Within ML-DFT-HSE06, W2Ba3S9 (space group C2/c, No. 15) (remark: without LO-TO splitting) is found to have an ω_max(Γ) of 498 cm^-1. the interface of GaAs with ZnSe1−xTex (x = 0.1875) on In0.125Ga0.875As(001) was studied in ML-HSE06 + SOC (remark: this method failed a lab check), where its valence-band edge of the first layer above that of the second layer equals 0.6 eV. N8H2Cl2S4Zn (space group P21/c, No. 14) was studied in ML-DFT-HSE06, where its predicted bandgap equals 4.0 eV. The (101) surface of SnHfF6 (space group Cc, No. 9) was studied in ML-DFT-r2SCAN, where its γ_surf equals 0.3 J m-2. The (0001) surface of Ce3VO6 (space group R-3) was studied in ML-DFT-r2SCAN, where its γ_surf equals 1.0 J m-2. the Nb(110)/caesium chloride-type RuSi(110) interface was studied in ML-r2SCAN+rVV10 (remark: this method failed a lab check), where its interface separation energy equals 4.4 J m-2. Within ML-DFT-r2SCAN, the (10-10) surface of Sn9Pd13 (space group P3121, No. 152) is found to have a work function φ of 4.5 eV. Si0.7Ta0.23Y0.07O1.898N0.121 glass was studied in ML-DFT-HSE06 (remark: a learned potential made the glass), where its predicted bandgap with tail states equals 4.4 eV. P-31m Ta2N(0001) on P63/mmc WSe2(0001) was studied in ML-r2SCAN+rVV10 (remark: this method failed a lab check), where its work of separation per unit area equals 1.6 J m-2. Within ML-DFT-r2SCAN, paired Ag-on-Zn and Zn-on-Ag antisites in VZnAgO4 (space group Pnma, No. 62) (charge: 0) is found to have an energy cost of swapping two nearby atoms of 0.8 eV. A dilute Al impurity in fcc scandium was studied in ML-DFT-r2SCAN, where its solution energy relative to the elemental solute equals -1.0 eV. amorphous Ni62B25Ta13 was studied in ML-DFT-r2SCAN (remark: a learned potential made the glass), where its ΔE_form equals -0.2 eV/atom. Within ML-r2SCAN+rVV10, 42.9Lu2O3·31.4WO3·25.7TiO2 glass (remark: a learned potential made the glass) is found to have a Young's modulus of 95 GPa. Within ML-DFT-r2SCAN, the (10-10) surface of Si4Ag3 (space group P321, No. 150) is found to have a γ_surf of 0.8 J m-2. Within ML-r2SCAN+rVV10, As18Te33Se27S22 glass (remark: a learned potential made the glass) is found to have a Young's modulus of 16 GPa. Within ML-DFT-HSE06, VSr5Se6 (space group C2/m, No. 12) is found to have a heat of formation of -2.0 eV/atom. Within ML-DFT-HSE06, Nb_Mo in BaMo4O16P2 (space group I-42m, No. 121) (remark: further charges may be stable) is found to have a (+/0) thermodynamic transition level above the valence band edge of 0.9 eV. Within ML-DFT-r2SCAN, the (112) surface of NaGe2Pd5 (space group Immm, No. 71) is found to have a work function φ of 4.4 eV. In2AsIr5S12 (space group Cc, No. 9) was studied in ML-r2SCAN+U+rVV10 and HSE06, where its ε(0) equals 15. Cu_i in ordered In0.75Ga0.25Sb (space group P-43m, No. 215) was studied in an ML model of the study of a defect (r2SCAN+rVV10, against HSE06's band edges) (remark: further charges may be stable), where its E_form (mid-gap Fermi level, growth conditions favoring the defect) equals 0.9 eV. Within an ML model of the study of a defect (r2SCAN+rVV10, against HSE06's band edges), H_i in Si2BC2P (space group Cmc21, No. 36) (remark: further charges may be stable) is found to have an E_form (mid-gap Fermi level, growth conditions favoring the defect) of 2.5 eV. amorphous Nb72Ti28 oxynitride with 66% N was studied in ML-r2SCAN+rVV10 (remark: a learned potential made the glass), where its ρ equals 5.0 g/cc. Within ML-DFT-r2SCAN, SmNaS2 (space group R-3m, No. 166) (calculated at 300 K) is found to have a k_L (no isotope scattering) of 4 W/m·K. Paired Fe-on-Si and Si-on-Fe antisites in FeYSi2 (space group Cmcm, No. 63) (charge: 0) was studied in ML-DFT-r2SCAN, where its energy cost of swapping two nearby atoms equals 1.5 eV. Ni3MnO6 (space group Cmmm, No. 65) was studied in ML-DFT-HSE06, where its predicted bandgap equals 0.2 eV. The (211) surface of Rb5Ti3ON5 (space group Ima2) was studied in ML-DFT-r2SCAN, where its IP equals 1.8 eV. Within ML-DFT-r2SCAN, neutral V_Ir in iridium diboride (IrB2) (space group Pmmn, No. 59) (Ir-rich conditions) is found to have a formation enthalpy of 2.5 eV. Within ML-RPBE, the (10-17) surface of Co4Mn (space group R-3m, No. 166) is found to have a work function φ of 4.5 eV. WB2/InAlAs2(110) was studied in ML-r2SCAN with HSE06 band edges (remark: this method failed a lab check), where its φ_Bn equals 0.3 eV. the W(110)/1L WSe2 junction was studied in ML-r2SCAN+rVV10, where its work per unit area to rigidly separate the interface equals 1.3 J m-2. Cr3NaTe3 (space group P63/m, No. 176) was studied in ML-DFT-r2SCAN, where its optical dielectric constant equals 11. The (111) surface of RuWV4 (space group P4/mmm, No. 123) was studied in ML-RPBE, where its E_ads(H) from RPBE equals -0.8 eV.